According to ML-DD-RSH-CAM, a substitutional N impurity at the S site (NS) in Y$_3$CuGeS$_7$ (space group #173) (remark: further charges may be stable) has a transition level above valence band (0/-1) of 1.2 eV.
At the ML-r²SCAN with HSE06 band edges level, a substitutional Mg impurity at the Al site (MgAl) in ordered Ga$_{1.5}$Al$_{0.5}$O$_3$ (space group #148) (remark: further charges may be stable) shows a transition level above valence band (0/-1) of 1.1 eV.
According to ML-HSE, a substitutional Sb dopant (SbGe) in germanium (space group #227) (remark: further charges may be stable) has a transition level above valence band (0/-1) of 1.1 eV.
At the ML-DD-RSH-CAM level, interstitial O ($\mathrm{O_{i}}$) in Lu$_3$B$_5$O$_{12}$ (space group #53) (remark: further charges may be stable) shows a transition level above valence band (0/-1) of 4.8 eV.